Learned estimates of DFT results for known or invented materials:

HgxCd1−xTe (x = 0.5625)/HgxCd1−xS (x = 0.6875) heterojunction, (001) orientation, at the in-plane lattice constant of CdTe by ML-HSE06 + SOC (remark: this method failed a lab check) => hole barrier from the first layer into the second 0.44 eV
glassy C:H (25 at.% H, 1.718 g/cm3) by ML-r2SCAN+rVV10 (remark: a learned potential made the glass) => Young's modulus 119 GPa
Rh6Pt3Sn in R-3m by ML-r2SCAN => estimated band gap 0.00 eV
non-crystalline CoNb (atomic ratio Co:Nb = 90:10) by ML-r2SCAN (remark: a learned potential made the glass) => formation energy 0.10 eV/atom
Cs8RaTi2O9 in I4mm, at 300 K by ML-r2SCAN => isotopically pure lattice thermal conductivity 0.55 W/(m K)
monoclinic Cu2Ti3O8 in C2/m, #12 by ML-r2SCAN => hole mass 3.9 m_e
triclinic BaInB4O8(OF)·F2O in P-1, #2 by ML-r2SCAN => shear modulus 24.4 GPa
Ru(0001)/1L-Sb2Te3 contact by ML-r2SCAN+rVV10 with HSE06 band edges (remark: this method failed a lab check) => electron barrier -0.26 eV
amorphous Zr87La13 oxynitride with 39% N by ML-r2SCAN with HSE06's shift (remark: a learned potential made the glass; this method failed a lab check) => estimated Tauc gap 3.18 eV
calcium titanate-type MgAl2O4, nitrogen incorporated on the oxygen sublattice (NO) by ML-r2SCAN with HSE06 band edges (remark: further charges may be stable) => transition level above valence band (0/-1) 2.35 eV
P4/mmm MnPd(001) on Pnma MoO3(100) by ML-r2SCAN+rVV10 with HSE06 band edges (remark: this method failed a lab check) => electron barrier 0.21 eV
non-crystalline Ni-Zn (24 at.% Zn, balance Ni) by ML-r2SCAN (remark: a learned potential made the glass) => density 8.80 g/cm³